Surrogate-model predictions

| compound | system | theory | remark | result |
|---|---|---|---|---|
| monoclinic HfO2 | complex formed by a substitutional La impurity at the Hf site and vanadium in an interstitial position | surrogate DFT-HSE06 | shallow levels aren't counted | transition level ε(0/−) measured from the VBM 4.23 eV |
| SiC | vacancy-mediated O_Si (V_Si partner), q = +2, 4H | ML-estimated HSE06 | - | kinetic barrier to long-range diffusion 7.65 eV |